Estimates, from a fitted model

Columns: ML-estimated band gap [electron volts]; ML-estimated Debye temperature [K]; ML-estimated formation enthalpy [eV/atom]
Si0.5Ge0.5O2 (P4_12_12, #92) is 6.62 425 -2.58
B0.62C0.38N0.67 is 5.77 1656 -0.87
AgHg3PSe6 is 1.22 149 -0.21
P2Te2.4Se0.6 (R-3m, #166) is 0.91 194 0.00
Ag5As2RbS8 is 1.99 193 -0.30
Ba3BiO12P3 is 4.01 322 -2.82
ordered BeSn0.5Si0.5As2 is 1.43 387 -0.22
Pr0.25Sc0.75TlSe2 is 1.05 200 -1.40
Sr0.05Pb0.95Se is 0.30 169 -0.56
AsBiSe2Te is 0.34 183 -0.20
Fe1.9Ga0.1O3 (C2/m, #12) is 2.22 567 -1.72
CsC2N3 is 5.47 171 -0.13
ClHgI is 3.11 100 -0.53
Br16Li6Zn5 is 5.30 170 -1.44
BaSc2Se4 is 1.74 260 -2.07
CaGeO4Rb2 (I-42m, #121) is 4.75 296 -2.34
BaBiFZn (P4/nmm, #129) is 0.56 193 -1.84
Sn0.96Cr0.04O2 is 3.71 547 -1.99
Cl3Sr is 3.30 224 -2.12
SnSe0.99I0.01 is 0.90 188 -0.44
BaAs2O6 is 5.01 413 -2.03
Pr0.08Tb0.92NiSb is 0.16 308 -0.98
SiTe4Tl2Zn (I-4, #82) is 1.04 136 -0.34
Cd0.6Mg0.4S is 3.34 251 -1.12